Surrogate-model predictions

formula  theory  remark  result
cubic Mo (100)/cubic MgCu₂ (100) junction  surrogate r2SCAN+rVV10  -  separation work 3.6 J/m2
orthorhombic BaH₂ (001)/cubic LaP (100) junction  surrogate r2SCAN+rVV10  -  separation work 0.7 J/m2
cubic LuIr₂ (100)/cubic FeNi₃ (100) junction  surrogate r2SCAN+rVV10  -  separation work 4.1 J/m2
Pnma Pt3Ge2(001) on Pc Ag2ZnSiS4(010)  surrogate r2SCAN+rVV10  this method failed a lab check: work of separation  separation work 0.7 J/m2
tetragonal WB (001)/orthorhombic RuAs₂ (101) junction  surrogate r2SCAN+rVV10  this method failed a lab check: work of separation  separation work 3 J/m2
Fd-3m ZnAl2S4(100) on P-31m CdAs2O6(10-12)  surrogate r2SCAN+rVV10  -  separation work 0.7 J/m2
Pd(111) on TiAl-ended Ti3AlC(111) (antiperovskite structure)  surrogate r2SCAN+rVV10  this method has passed no lab check, and failed one on pairs that react  ideal work of separation (W_sep) 5.3 J/m2
Pmmn Ag3Sn(100) on R3m KNO3(11-20)  surrogate r2SCAN+rVV10  this method failed a lab check: work of separation  separation work 0.4 J/m2
rhombohedral Sb (0001)/orthorhombic Nb₃B₄ (001) junction  surrogate r2SCAN+rVV10  -  separation work 2.4 J/m2
orthorhombic Fe₃Al₂Si₄ (001)/tetragonal Zr₃Te (101) junction  surrogate r2SCAN+rVV10  -  separation work 3.5 J/m2
tetragonal CuAl₂ (101)/orthorhombic InS (010) junction  surrogate r2SCAN+rVV10  this method failed a lab check: work of separation  separation work 1.5 J/m2
tetragonal PdHg (111)/cubic BaO (100) junction  surrogate r2SCAN+rVV10  this method failed a lab check: work of separation  separation work 1 J/m2
tetragonal MgTa₂O₆ (100)/cubic InSb (100) junction  surrogate r2SCAN+rVV10  -  separation work 0.5 J/m2
cubic YNiBi (110)/tetragonal Cu₂CdGeTe₄ (001) junction  surrogate r2SCAN+rVV10  -  separation work 1.3 J/m2
TiSi₂ (001) (C54 type) with a CuPd (110) overlayer  surrogate r2SCAN+rVV10  this method has passed no lab check, and failed one on pairs that react  ideal work of separation (W_sep) 3.8 J/m2
hexagonal Ti (0001)/rhombohedral Ba₂BiSbO₆ (101̄1) junction  surrogate r2SCAN+rVV10  this method failed a lab check: work of separation  separation work 3.1 J/m2
orthorhombic ScAlN₂ (010) [wurtzite (10-10)]/monoclinic HfZrO₄ (001) [ferroelectric hafnia (100)] junction  surrogate r2SCAN+rVV10  -  separation work 2.1 J/m2
Fm-3m BaF2(111) on F-43m GaP(111)A  surrogate r2SCAN+rVV10  -  separation work 0.6 J/m2
Si-terminated A15-type Mo₃Si (110) with an Al (001) overlayer  surrogate r2SCAN+rVV10  this method has passed no lab check, and failed one on pairs that react  ideal work of separation (W_sep) 2.5 J/m2
Pm-3m MgPd(111) on P63/mmc BaAgP(0001)  surrogate r2SCAN+rVV10  this method failed a lab check: work of separation  separation work 1.1 J/m2
orthorhombic Pt₂Ge₃ (001)/orthorhombic Ta₅B₆ (010) junction  surrogate r2SCAN+rVV10  -  separation work 3.4 J/m2
orthorhombic CrB (111)/cubic ScS (100) junction  surrogate r2SCAN+rVV10  -  separation work 2 J/m2
hexagonal TaB₂ (101̄1)/orthorhombic BeO₂H₂ (001) junction  surrogate r2SCAN+rVV10  this method failed a lab check: work of separation  separation work 0.8 J/m2
monoclinic HfO₂ (101̄)/orthorhombic MgSiN₂ (100) junction  surrogate r2SCAN+rVV10  -  separation work 2.5 J/m2
Pm-3m RuAl(110) on Fd-3m MgRh2O4(110)  surrogate r2SCAN+rVV10  this method failed a lab check: work of separation  separation work 3.4 J/m2
P21/m Pt6Si5(001) on C2/m NbSb2(10-1)  surrogate r2SCAN+rVV10  -  separation work 1.9 J/m2
cubic LaMg₂ (111)/orthorhombic VB (001) junction  surrogate r2SCAN+rVV10  -  separation work 2.8 J/m2
cubic MgAu (110)/rhombohedral MgAl₂Se₄ (0001) junction  surrogate r2SCAN+rVV10  this method failed a lab check: work of separation  separation work 0.4 J/m2
trigonal CaMg₂N₂ (0001)/orthorhombic SrGa₂Te₄ (010) junction  surrogate r2SCAN+rVV10  -  separation work 0.6 J/m2
rock salt-type KBr (001) with a Co (0001) overlayer  surrogate r2SCAN+rVV10  this method failed a lab check: a work of adhesion's change between two substrates  ideal work of separation (W_sep) 0.4 J/m2
P63mc ZnO(10-10) on R-3m La2GeI2(0001)  surrogate r2SCAN+rVV10  -  separation work 0.3 J/m2
monoclinic MoO₂ (100)/cubic YAg (110) junction  surrogate r2SCAN+rVV10  -  separation work 2.7 J/m2